Nd8SnGeTe6 in P63/mmc / ML-HSE (remark: 4f levels left out) / predicted band gap: 0.00 eV